{"compound": "ZrTiFeRuRh4C", "space_group": "I4/mmm", "method": "ML-r2SCAN", "solar absorptance of an opaque sample [%]": 42.5}
{"compound": "LaHfIr2", "space_group": "Cmcm", "method": "ML-r2SCAN", "solar absorptance of an opaque sample [%]": 44.5}
{"compound": "Zr2ZnCoNiPd2", "space_group": "P4mm", "method": "ML-r2SCAN", "solar absorptance of an opaque sample [%]": 46.8}
{"compound": "Se4AgZnN", "space_group": "Cmcm", "method": "ML-r2SCAN", "solar absorptance of an opaque sample [%]": 63.6}
{"compound": "CaAu4In", "space_group": "Cmcm", "method": "ML-r2SCAN", "solar absorptance of an opaque sample [%]": 24.9}
{"compound": "ordered BaFe2Ga1.5Al0.5", "space_group": "C2", "method": "ML-r2SCAN", "solar absorptance of an opaque sample [%]": 46.7}
{"compound": "ordered Zr0.5Ti1.5GeP", "space_group": "P3m1", "method": "ML-r2SCAN", "solar absorptance of an opaque sample [%]": 47.2}
{"compound": "Zn6GaGe", "space_group": "P-6m2", "method": "ML-r2SCAN", "solar absorptance of an opaque sample [%]": 16.4}
{"compound": "Pd8Ge2Sb", "space_group": "C2/m", "method": "ML-r2SCAN", "solar absorptance of an opaque sample [%]": 39.4}
{"compound": "SrRhYSn2", "space_group": "I-4m2", "method": "ML-r2SCAN", "solar absorptance of an opaque sample [%]": 52.0}
{"compound": "Ba2Ni2As2N", "space_group": "C2/m", "method": "ML-r2SCAN", "solar absorptance of an opaque sample [%]": 53.3}
{"compound": "Pd7Au3", "space_group": "C2/m", "method": "ML-r2SCAN", "solar absorptance of an opaque sample [%]": 29.9}
{"compound": "Y4V2Ga6Pd15Ru5", "space_group": "P-4m2", "method": "ML-r2SCAN", "solar absorptance of an opaque sample [%]": 40.3}
{"compound": "Ca3CoSn12", "space_group": "P4/mmm", "method": "ML-r2SCAN", "solar absorptance of an opaque sample [%]": 21.7}
{"compound": "SrMn5Ga6", "space_group": "Cmmm", "method": "ML-r2SCAN", "solar absorptance of an opaque sample [%]": 42.1}
{"compound": "CaAg2Pd3", "space_group": "Cmcm", "method": "ML-r2SCAN", "solar absorptance of an opaque sample [%]": 41.2}
{"compound": "ZrPtGa2", "space_group": "Cmcm", "method": "ML-r2SCAN", "solar absorptance of an opaque sample [%]": 45.8}
{"compound": "Sc2NiNC", "space_group": "P4/mmm", "method": "ML-r2SCAN", "solar absorptance of an opaque sample [%]": 54.3}
{"compound": "MgPdNiMn", "space_group": "F-43m", "method": "ML-r2SCAN", "solar absorptance of an opaque sample [%]": 34.9}
{"compound": "TiPtRu", "space_group": "I4mm", "method": "ML-r2SCAN", "solar absorptance of an opaque sample [%]": 39.5}
{"compound": "Ca2IrPdAl4", "space_group": "Amm2", "method": "ML-r2SCAN", "solar absorptance of an opaque sample [%]": 38.8}
{"compound": "Al3FeB3", "space_group": "Pnma", "method": "ML-r2SCAN", "solar absorptance of an opaque sample [%]": 49.2}
{"compound": "Sr2Ir3RhSi4", "space_group": "P-4m2", "method": "ML-r2SCAN", "solar absorptance of an opaque sample [%]": 39.4}
{"compound": "Pr2WCu", "space_group": "Amm2", "method": "ML-r2SCAN", "solar absorptance of an opaque sample [%]": 39.1}